Estimates from a network trained on simulations for known or invented materials (not simulated directly).

At the ML-r2SCAN+rVV10 with HSE06 band edges level, the fcc Co (110)/TiO₂ (100) [P4₂/mnm] interface (remark: this method failed a lab check) shows an n-type barrier height of 0.6 eV.
At the ML-r2SCAN+rVV10 level, the hexagonal MoS₂ (0001)/Si (100) interface, fit 3 (remark: this method failed a lab check) shows a W_sep of 0.5 J/m2.
According to ML-r2SCAN+rVV10, the (011̄2) facet of Hf₃P₃H₇N₂O₁₅ (space group P3m1, No. 156) has an ionisation energy of 6.9 eV.
According to ML-DFT-HSE06, V_In in Ag₄InSc₃Se₆S₂ (space group P4nc, No. 104) (remark: further charges may be stable) has an acceptor level (0/1-) above Ev of 0.0 eV.
At the ML-r2SCAN+rVV10 level, C₂₄H₂₈Ir₂ (space group P1̄, No. 2) shows a conduction-band effective mass of 5 m_0.
At the ML-DFT-r2SCAN level, Ag₄NaCl₅ (space group C2/m, No. 12) shows a conduction-band effective mass of 0.3 m_0.
According to ML-r2SCAN+rVV10 with HSE06 band edges, the Pt (110)/Zn₂PN₃ (100) interface (remark: this method failed a lab check) has an n-type barrier height of 2.5 eV.
According to ML-r2SCAN+rVV10, the LaGaO₃ (001)/RbYS₂ (101̄4) interface (remark: this method failed a lab check) has a W_sep of 0.9 J/m2.
According to ML-DFT-r2SCAN, the (3 0 1) facet of CoAg₄H₄ (space group I4/m, No. 87) has a workfunction of 4.4 eV.
According to ML-r2SCAN+rVV10, the Cu (001)/TiSi (210) interface (remark: this method failed a lab check) has a W_sep of 3.0 J/m2.
At the ML-r2SCAN+rVV10 level, the LaNbO₄ (010)/LaSF (001) interface, fit 2 (remark: this method failed a lab check) shows a W_sep of 1.1 J/m2.
According to ML-r2SCAN+rVV10, two-layer OsTaAu₄ (remark: this method failed a lab check) has a work of separation W_sep of 0.45 J/m2.
According to ML-r2SCAN+rVV10, the La (111)/Nb₂C (0001) interface (remark: this method failed a lab check) has a W_sep of 3.0 J/m2.
According to ML-r2SCAN+rVV10 with HSE06 band edges, ScF₃ (110) covered by CuBS₂ (101) has a valence band offset Ev(film) − Ev(substrate) of 5.6 eV.
According to ML-DFT-r2SCAN, Tl₂AlNb₃Ra₃Ba₃O₁₈ (space group F4̄3m, No. 216) has a heat of formation of -2.8 eV per atom.
At the ML-r2SCAN+rVV10 with HSE06 band edges level, ML GaS supported on graphite (remark: this method failed a lab check) shows an n-type barrier height of 1.0 eV.
According to ML-DFT-HSE06, La_Ba in Sc₄BaO₇ (space group Pnma, No. 62) (remark: further charges may be stable) has a donor level (1+/0) above Ev of 4.6 eV.
At the ML-DFT-r2SCAN level, Ta₃Ti₅Hg₃LiO₂₁ (space group Cmc2₁, No. 36) shows a heat of formation of -2.7 eV per atom.
At the ML-r2SCAN+rVV10 with HSE06 band edges level, P212121 BaSiO3(001) on P-3m1 MgBr2(0001) shows a valence band offset Ev(film) − Ev(substrate) of 1.5 eV.
According to ML-DFT-r2SCAN, a dilute Ge impurity in Mn (space group Im3̄m, No. 229) has a solution enthalpy referenced to the pure solute element of -0.5 eV.
According to ML-DFT-r2SCAN, Ga₄Ni₂CoLa (space group R3̄m, No. 166) has an estimated E_gap of 0.0 eV.
At the ML-DFT-r2SCAN level, the (3 0 1̄) facet of Ga₃₂O₄₇Te (space group C2, No. 5) shows an ionisation energy of 6.3 eV.
According to ML-r2SCAN+rVV10, amorphous As₀.₅₈Se₀.₁S₀.₃₂ (remark: a learned potential made the glass) has a formation energy per atom of 0.0 eV per atom.
At the ML-DFT-r2SCAN level, PtPd₂Cr₂Nb₅Ti₂ (space group I4/mmm, No. 139) shows a bulk modulus of 182 GPa.